Please note that all values here are machine-learned estimates of the indicated method's results, not actual calculations or measurements. Some random noise has been added.

If you need the interstitial-to-cluster binding energy for the complex formed when an extra Ag atom between lattice sites joins a dopant-vacancy complex of composition Se4V in silicon (remark: all defects neutral), surrogate HSE06 gives about 1.69 eV.
Property: defect-defect binding energy; system: a defect pair in Ge (Fd-3m) with the Cr interstitial next to substitutional vanadium on the Ge site (remark: all defects neutral); surrogate HSE06 value: 2.1 eV.
Entry for the N-on-Ge substitution paired with vanadium at a site normally held by Ge at nearest-neighbour distance in SiGe, ordered as zinc blende (the real alloy is random): surrogate HSE06 association energy (energy released on pairing, with all species neutral) = 1.18 eV.
Here the incremental binding energy (separate cluster and interstitial minus the combined complex, all neutral) for interstitial Cu trapped by a vacant site bordered by two Zn in substitutional positions in Ge (Fd-3m) is given by surrogate HSE06 as 2.6 eV.
The surrogate HSE06 data give the incremental interstitial binding energy for Mn at an interstitial site attached to the dopant-decorated vacancy Be3V in germanium (remark: all defects neutral) as about 2.6 eV.
The short answer is that the surrogate HSE06 incremental interstitial binding energy for a single Li interstitial held at the Sb2V complex in Ge (remark: all defects neutral) is about 1.2 eV.
Surrogate HSE06 puts the binding energy of the added interstitial for one Cl atom in an interstitial position bound to a vacancy whose nearest neighbours include three Sb in silicon (remark: all defects neutral) at 2.23 eV.
For the attachment energy (one extra neutral interstitial joining a neutral cluster, positive if bound) of the Mo interstitial attached to the vacancy-dopant cluster As2V in Ge (Fd-3m), surrogate HSE06 yields about 2.72 eV.
Entry for one Fe atom in an interstitial position attached to a vacancy whose nearest neighbours include four Te in Ge: surrogate HSE06 interstitial binding energy (relative to the existing neutral cluster and a distant neutral interstitial, positive if bound) = 1.54 eV.
For the neutral-state binding energy for the nearest-neighbour pair of one Au atom in place of a host Si atom and the Co_i defect in silicon, the surrogate HSE06 value is 1.4 eV.
In surrogate HSE06, the pair binding strength (energy by which the neutral pair lies below its separate neutral constituents) associated with substitutional Mn and one Sb atom in place of a host Si atom side by side in Si (Fd-3m) is 1.56 eV.
For a system consisting of Al at an interstitial site bound to a vacancy decorated with four Bi on adjacent substitutional sites in Si (Fd-3m), the surrogate HSE06 neutral-interstitial binding energy is about 1.3 eV.
Note that the surrogate HSE06 binding energy (cost of moving the two defects far apart, all species neutral) for substitutional Bi paired with H at an interstitial site at nearest-neighbour distance in germanium is 0.1 eV.
Surrogate HSE06 | the 1NN complex of Al at a site normally held by Si with a substitutional Sc atom in Si | neutral-pair binding energy (positive when the pair is more stable than its separate neutral parts) | 0.7 eV
Entry for a substitutional Cr atom and a substitutional Y atom in adjacent positions in the silicon lattice: surrogate HSE06 neutral complex binding energy = 2.8 eV.
Estimated pair stabilization energy (energy saved by combining two neutral defects into a neutral complex) for F at a site normally held by Ge next to Mo on a host lattice site in germanium (surrogate HSE06): about 2.15 eV.
For the defect-pair binding energy (all species neutral, positive for attraction) of Se substituting for Si adjacent to substitutional N on the Si site in SiGe, ordered as zinc blende (the real alloy is random), surrogate HSE06 yields 1.1 eV.
The pairwise binding energy for a pair of adjacent defects in Ge (Fd-3m) comprising an interstitial Zn atom and Pd at an interstitial site (remark: all defects neutral), according to surrogate HSE06, is 0.7 eV.
